Machine-learning estimates, not calculations

We ran ML-r2SCAN+rVV10 on Cu(111) deposited on NbGe2(0001) and found that its work of separation W_sep is 3.2 J/m2.
We ran ML-r2SCAN+rVV10 on Al(111)/Sr-terminated SrMoO3(001) (remark: this method has passed no lab check, and failed one on pairs that react) and found that its work of separation W_sep is 1 J/m2.
We ran ML-r2SCAN+rVV10 on CaWO4(001) deposited on Cs2PbCl6(100) and found that its work of separation W_sep is 0.2 J/m2.
When Sr(111) on BaO(001) (rock salt structure) is calculated with ML-r2SCAN+rVV10 (remark: this method failed a lab check: a work of adhesion's change between two substrates), the work of separation W_sep is 0.7 J/m2.
When Ti(0001) on BaWO4(001) (scheelite structure) is calculated with ML-r2SCAN+rVV10 (remark: this method failed a lab check: a work of adhesion's change between two substrates), the work of separation W_sep is 2.1 J/m2.
When TbHg(110) deposited on Zr(10-11) is calculated with ML-r2SCAN+rVV10, the work of separation W_sep is 2.7 J/m2.
We ran ML-r2SCAN+rVV10 on Im-3m Na(100) on C2/m TiO(201) and found that its work of separation W_sep is 1 J/m2.
When TiSi2(111) (Fddd) deposited on BaMg2Bi2(10-11) is calculated with ML-r2SCAN+rVV10 (remark: this method failed a lab check: work of separation), the work of separation W_sep is 1 J/m2.
We ran ML-r2SCAN+rVV10 on Pd4S(001) deposited on Au(111) and found that its work of separation W_sep is 2.7 J/m2.
When HfMo2(100) deposited on Na(110) is calculated with ML-r2SCAN+rVV10, the work of separation W_sep is 1.5 J/m2.
We ran ML-r2SCAN+rVV10 on HfSi2(021) deposited on YPt3(110) and found that its work of separation W_sep is 4.4 J/m2.
When TiRu(111) deposited on cubic CdSe(111)A is calculated with ML-r2SCAN+rVV10 (remark: this method failed a lab check: work of separation), the work of separation W_sep is 2.2 J/m2.